Estimated by a model fitted to DFT

Task: estimate the ML-DFT-HSE06 result for a pair made of the vanadium interstitial and the F interstitial in monoclinic HfO2 (remark: shallow levels aren't counted).
Answer: transition level above valence band (+1/0) 3.54 eV

Task: estimate the ML-estimated HSE06 result for Ni on Al's site next to a vacancy of Al in α-Al2O3 (remark: shallow levels aren't counted).
Answer: +3/+2 level relative to the VBM 0.06 eV

Task: estimate the ML-estimated r2SCAN result for the Y interstitial with charge +1 in SiC [F-43m] (3C).
Answer: energy barrier for diffusion (excluding formation) 1.98 eV

Task: estimate the estimated r2SCAN result for Re atom at an interstitial site, q = +3 in GaN (wurtzite).
Answer: rate-limiting migration barrier 1.36 eV

Task: estimate the surrogate HSE06 result for a complex of an extra Cl atom between lattice sites and Li occupying one Al site at nearest-neighbour separation in wurtzite AlN.
Answer: binding energy (positive if they attract) (Li_Al(-2) + Cl_i(-1) → Li_Al–Cl_i(-3)) -0.26 eV

Q: What does ML-predicted HSE06 give for a nearest-neighbor pair of a missing O atom and Mn in place of one Zr atom in HfZrO4 [Pc] (an ordered alloy)?
A: The fixed-charge binding energy for Mn_Zr(-2) + v_O(+2) → Mn_Zr–v_O(0) is 1.54 eV.

Q: What does ML-HSE06 give for Zr occupying one B site and Li substituting for B on neighbouring sites in bulk hexagonal BN?
A: The binding energy of the pair in charge state 0 is 2.16 eV.

Task: estimate the surrogate HSE06 result for a complex of a Mn_i interstitial and interstitial N in diamond (C) (remark: shallow levels aren't counted).
Answer: ε(+2/+1) above the valence band maximum 0.77 eV

Task: estimate the ML-predicted HSE06 result for Bi substituting for Si directly beside one Li atom in an interstitial position in diamond cubic Si [Fd-3m].
Answer: pair binding energy (Bi_Si(0) + Li_i(+1) → Bi_Si–Li_i(+1)) -0.03 eV

Task: estimate the ML-predicted HSE06 result for interstitial Be next to interstitial H in cubic Sc2O3 [Ia-3] (remark: shallow levels aren't counted).
Answer: transition level above valence band (+1/-1) 5.2 eV

Task: estimate the ML-predicted r2SCAN result for Ga atom at an interstitial site in charge state +3 in ZrO2 [P42/nmc] (tetragonal).
Answer: migration barrier 1.65 eV

Task: estimate the ML-HSE06 result for a nearest-neighbor pair of substitutional lithium on the gallium sublattice and substitutional boron on the gallium sublattice in β-Ga2O3.
Answer: defect-pair binding energy for B_Ga(0) + Li_Ga(0) → B_Ga–Li_Ga(0) 0.6 eV

Task: estimate the ML-predicted HSE06 result for substitutional Ag on the La site directly beside the C interstitial in hexagonal La2O3.
Answer: pair binding energy for a Fermi level at mid-gap 2.5 eV

Task: estimate the ML-predicted r2SCAN result for O-site Te with an adjacent O vacancy, q = 0 in SiO2 (α-quartz).
Answer: migration enthalpy 4.88 eV

Task: estimate the estimated HSE06 result for a complex of substitutional La on the Zn site and one Zr atom in place of a host Zn atom at nearest-neighbour separation in wurtzite ZnO.
Answer: complex binding energy for total charge +3 -0.77 eV